Estimated by a model fitted to DFT

| crystal | functional | work per unit area to separate the interface into two free surfaces [J/m^2] |
|---|---|---|
| F-43m BeTe(111)B on P-3m1 SrMg2Bi2(0001) | ML-r2SCAN+rVV10 | 0.8 |